Crystal; Space group; Theory; Elastic tensor component C13 [GPa]
Au5Sn4Sr; #123; ML-r2SCAN; 64